Crystal  Symmetry  Functional  Optical polarizability [Å³ per formula unit]
CdS2Zn  #31  ML-DFT-HSE06  12.5
Ba2NiO12W3  #166  ML-DFT-HSE06  30.9